NbS₂/SnO monolayer by ML-r2SCAN+rVV10 → unrelaxed work of separation 0.30 J/m²
As(0001)/MoSi₂N₄ monolayer by ML-r2SCAN+rVV10 → unrelaxed work of separation 0.26 J/m²
NbSe₂/MoTe₂ monolayer by ML-r2SCAN+rVV10 → unrelaxed work of separation 0.35 J/m²
Pb(110)/ZrNCl monolayer by ML-r2SCAN+rVV10 → unrelaxed work of separation 0.31 J/m²